Estimates for ideal, clean interfaces

HfSiS (001)/Si2N2O (110) was studied in estimated r2SCAN+rVV10 (remark: this method failed a lab check: work of separation), where its work of separation equals 1.47 J/m².
Within estimated r2SCAN+rVV10, Li (110)/Zn (0001) is found to have a work of separation of 1.41 J/m².
Within estimated r2SCAN+rVV10, YPd3 (111)/Hf (0001) is found to have a work of separation of 3.88 J/m².
Within estimated r2SCAN+rVV10, Si (111)/Tb2O2Te (101) is found to have a work of separation of 1.48 J/m².
TiSi2 (010) (Cmcm)/DyH2 (110) was studied in estimated r2SCAN+rVV10, where its work of separation equals 2.27 J/m².
the Ba (110)/TaC (001) interface was studied in estimated r2SCAN+rVV10 (remark: this method has passed no lab check, and failed one on pairs that react), where its work of separation equals 1.35 J/m².
Within estimated r2SCAN+rVV10, AuZn (110)/ZnTe (110) (remark: this method failed a lab check: work of separation) is found to have a work of separation of 0.78 J/m².
Within estimated r2SCAN+rVV10, Bi(0001) on Pd-ended PdCoO2(0001) (delafossite structure) (remark: this method has passed no lab check, and failed one on pairs that react) is found to have a work of separation of 2.61 J/m².
Within estimated r2SCAN+rVV10, K (100)/NaCl (100) (remark: this method failed a lab check: work of separation) is found to have a work of separation of 0.16 J/m².
Within estimated r2SCAN+rVV10, NbGe2 (0001)/MgMoN2 (0001) (remark: this method failed a lab check: work of separation) is found to have a work of separation of 1.95 J/m².
the Ni (001)/LaOCl (001) interface was studied in estimated r2SCAN+rVV10 (remark: this method failed a lab check: a work of adhesion's change between two substrates), where its work of separation equals 0.77 J/m².
Fm-3m CaO(100) on P21/c GeS2(001) was studied in estimated r2SCAN+rVV10, where its work of separation equals 0.43 J/m².